At the ML-HSE06 level, the (100) surface of GeB3 (P-4m2) (from the bulk band edges) shows an EA of 3.58 eV.
At the ML-r2SCAN level, an orthorhombic CaMgGe(101) slab (Pnma, No. 62) (from the bulk band edges) shows an EA of 2.65 eV.
According to ML-r2SCAN, a triclinic Ba₂ZnSiSeO₈(011) slab (P1, No. 1) (from the bulk band edges) has an EA of 2.14 eV.
At the ML-r2SCAN level, an orthorhombic ScAl₂N₃(010) slab (Imm2, No. 44) (from the bulk band edges) shows an EA of 1.22 eV.
At the ML-HSE06 level, a monoclinic MnPd₇SeS₁₄O₃₆(110) slab (C2/c, No. 15) (from the bulk band edges) shows an EA of 4.55 eV.
At the ML-HSE06 level, a tetragonal K₂MgBeTe₄(102) slab (P4/n, No. 85) (from the bulk band edges) shows an EA of 2.80 eV.
At the ML-HSE06 level, a tetragonal MgF₂(110) slab (P4₂/mnm, No. 136) (from the bulk band edges) shows an EA of 1.89 eV.
According to ML-r2SCAN, an orthorhombic NaCdSb(010) slab (Pbca, No. 61) (from the bulk band edges) has an EA of 2.99 eV.
According to ML-HSE06, the (100) surface of FePAs (P21/c) (from the bulk band edges) has an EA of 4.52 eV.
At the ML-HSE06 level, the (111) surface of InNbF6 (Fm-3m) (from the bulk band edges) shows an EA of 3.41 eV.
According to ML-HSE06, the (011) surface of BeP2 (Pna21) (from the bulk band edges) has an EA of 3.79 eV.
According to ML-r2SCAN, a tetragonal CaCu₂(BO₃)₂(103) slab (I4̄2m, No. 121) (from the bulk band edges) has an EA of 3.79 eV.